Surrogate-model predictions

crystal	functional	remark	work per unit area to separate the interface into two free surfaces [J m⁻²]
tetragonal YB4(100) on hexagonal Ti2GaC(0001)	surrogate r²SCAN+rVV10	-	3.14
monoclinic Al2O3(100) on rhombohedral BaTiO3(11-20)	surrogate r²SCAN+rVV10	-	1.02
body-centered cubic K(110) on hexagonal Dy(0001)	surrogate r²SCAN+rVV10	-	0.67
orthorhombic BaAg2(011) on hexagonal Pt2B(0001)	surrogate r²SCAN+rVV10	-	2.38
MgCu2-type ZrW2(111) on CsCl-type HoMg(110)	surrogate r²SCAN+rVV10	-	3.47
face-centered cubic Pt(110) on cubic Fe4N(110)	surrogate r²SCAN+rVV10	-	6.47
cubic ZrB12(100) on tetragonal BiOF(001)	surrogate r²SCAN+rVV10	this method failed a lab check: work of separation	1.13
tetragonal Y2BiO2(101) on cubic MgAu(100)	surrogate r²SCAN+rVV10	-	1.31